Compound; Symmetry; Case; Method; Remark; Result
Ni4Zn3Sn; I4mm, #107; -; ML-DFT-r2SCAN; -; free-carrier plasma frequency 5.5 eV
amorphous Sn43Hf28In22Zn7 oxide; -; -; ML-DFT-r2SCAN; a learned potential made the glass; dielectric constant κ (static) 16
NbCr2/SiGe(110) contact; -; -; ML-DFT-r2SCAN; -; areal energy density of the interface 0.5 J/m2
amorphous Ta28Se67Te5; -; -; ML-r²SCAN+rVV10; a learned potential made the glass; mass density (ρ) 6.8 g/cc
Na2SnGeCl6; R3, #146; -; ML-r²SCAN+rVV10; -; effective mass (holes) 1.9 m₀
Pd(001) on B2O3(01−11) (trigonal boria structure); -; -; ML-r²SCAN+rVV10 with HSE06 band edges; -; barrier height ΦBn 3.6 eV
strontium monoselenide; Fm-3m, #225; -; ML-DFT-r2SCAN; -; bulk modulus 45 GPa
Rh5PdBi6; Cmmm, #65; -; ML-DFT-r2SCAN; -; predicted Eg 0.0 eV
Al3Se2; Fdd2, #43; (010) face; ML-r²SCAN+rVV10; -; γ_surf 0.4 J/m2
Nd4CdNiO8; P-3m1, #164; -; ML-r²SCAN+U, with HSE06's ε∞; -; static εr 22
amorphous Si32S68; -; -; ML-r²SCAN with HSE06's shift; "a learned potential made the glass; this method failed a lab check"; predicted Eg (Tauc) 3.5 eV
AcNbON2; Pmc2_1, #26; -; ML-DFT-r2SCAN; -; effective mass (holes) 1.2 m₀